# Properties predicted by machine learning for real and hypothetical materials (not first-principles results)

[an ML model of a dielectric-dependent hybrid + SOC] junction between NaSbO3 and NaNb0.75Sb0.25O3, (001) orientation, at the in-plane lattice constant of YLuO3 (remark: this method failed a lab check): E_c(NaNb0.75Sb0.25O3) - E_c(NaSbO3) = 0.98 eV
[an ML model of a dielectric-dependent hybrid + SOC] junction between β-Al1.25In0.5Ga0.25O3 and β-(In0.125Ga0.875)2O3, (001) orientation, at the in-plane lattice constant of β-Al0.25In0.5Ga1.25O3 (remark: this method failed a lab check): E_c(β-In0.25Ga1.75O3) - E_c(β-Al1.25In0.5Ga0.25O3) = -0.61 eV
[an ML model of a dielectric-dependent hybrid + SOC] junction between β-Al0.25In0.5Ga1.25O3 and β-Al0.75In0.25GaO3, (010) orientation, at the in-plane lattice constant of β-In0.25Ga1.75O3 (remark: this method failed a lab check): E_c(β-Al0.75In0.25GaO3) - E_c(β-Al0.25In0.5Ga1.25O3) = 0.75 eV
[an ML model of a dielectric-dependent hybrid + SOC] junction between LaAlO3 and La0.5Y0.5AlO3, (001) orientation, at the in-plane lattice constant of LaScO3 (remark: this method failed a lab check): E_c(La0.5Y0.5AlO3) - E_c(LaAlO3) = 1.03 eV
[an ML model of a dielectric-dependent hybrid + SOC] junction between LaInO3 and Ca0.5Pb0.5ZrO3, (001) orientation, at the in-plane lattice constant of Sr0.5Pb0.5HfO3 (remark: this method failed a lab check): E_c(Ca0.5Pb0.5ZrO3) - E_c(LaInO3) = 0.27 eV
[an ML model of a dielectric-dependent hybrid + SOC] junction between K0.5Na0.5TaO3 and AgNbO3, (001) orientation, at the in-plane lattice constant of GdScO3 (remark: this method failed a lab check): E_c(AgNbO3) - E_c(K0.5Na0.5TaO3) = -0.73 eV
[an ML model of a dielectric-dependent hybrid + SOC] junction between KTaO3 and Ba0.5Sr0.5HfO3, (001) orientation, at the in-plane lattice constant of SrTiO3 (remark: this method failed a lab check): E_c(Ba0.5Sr0.5HfO3) - E_c(KTaO3) = 2.07 eV
[an ML model of a dielectric-dependent hybrid + SOC] junction between BaSnO3 and K0.5Ag0.5Nb0.5Sb0.5O3, (001) orientation, at the in-plane lattice constant of SrZr0.5Hf0.5O3 (remark: this method failed a lab check): E_c(K0.5Ag0.5Nb0.5Sb0.5O3) - E_c(BaSnO3) = 1.03 eV